Approximate values: calculated results with some random noise added.

Within approximate DFT-HSE06, the charge-state transition level (0/+1) under the CBM for Ag on Si's site in diamond cubic Si (Fd-3m) comes to 1.59 eV.
We report the approximate DFT-HSE06 charge-state transition level (-1/0) under the CBM for Al on Zr's site next to Si on Zr's site in monoclinic ZrO2 (P21/c) as 4.2 eV.
Modelling the Li_Ga-Ca_Ga associate in hexagonal GaN (remark: the host may rearrange around Ca_Ga–Li_Ga(0)) with approximate DFT-HSE06, one finds that the charge-state transition level (-2/0) under the CBM is 1.98 eV.
Approximate DFT-HSE06 | La on Hf's site next to Si on Hf's site in HfZrO4 (Pc, an ordered alloy) (remark: La_Hf–Si_Hf(-1) can rearrange into a lower defect; some electrons of La_Hf–Si_Hf(-3) may be the host's own) | charge-state transition level (-3/-1) under the CBM | 0.08 eV
Approximate DFT-HSE06 | the Ti_Hf-Sr_Hf associate in baddeleyite-type HfO₂ (remark: the host may rearrange around Sr_Hf–Ti_Hf(0)) | charge-state transition level (-2/0) under the CBM | 4.3 eV
For reference, the approximate DFT-HSE06 charge-state transition level (-2/-1) under the CBM for the Al_Si-Al_Si associate in Si₂N₂O (#36) is 4.5 eV.
In this work, the charge-state transition level (-3/-2) under the CBM for the v_Al-Ga_Al associate in wurtzite AlN (#186) (remark: Ga_Al–v_Al can rearrange into a lower defect) at the approximate DFT-HSE06 level is 2.9 eV.
If approximate DFT-HSE06 is used for Ga on Si's site next to Ga on Si's site in 4H-SiC (P63mc), the resulting charge-state transition level (-1/0) under the CBM is about 2.7 eV.
Approximate DFT-HSE06 predicts the charge-state transition level (-1/0) under the CBM for Zn on Ga's site next to Zn on Ga's site in zinc-blende GaP (F-43m) to be 2.1 eV.
We consider the Zr_Y-Ca_Y associate in cubic Y₂O₃, for which the approximate DFT-HSE06 charge-state transition level (-1/0) under the CBM is about 0.74 eV.
In the case of C on O's site next to Cl on O's site in β-Ga2O3 (C2/m), the charge-state transition level (-1/+1) under the CBM from approximate DFT-HSE06 is about 1.32 eV.
Within the approximate DFT-HSE06 approximation, the charge-state transition level (0/+1) under the CBM for the Hᵢ-Be_C associate in cubic diamond (C) (remark: at or just beyond a band edge in HSE06) takes the value 5.30 eV.
